Estimated by a model fitted to DFT

{"compound": "wurtzite AlN", "system": "pair made of the Co interstitial and a Na atom occupying an Al lattice site", "method": "estimated HSE06", "binding energy (positive if they attract) (Na_Al(-2) + Co_i(+1) → Na_Al–Co_i(-1)) [eV]": 1.72}
{"compound": "HfO2", "space_group": "Pca21", "system": "Nb on Hf's site next to Y on Hf's site", "method": "surrogate HSE06", "binding energy (positive if they attract) (Nb_Hf(-3) + Y_Hf(-1) → Nb_Hf–Y_Hf(-4)) [eV]": -0.26}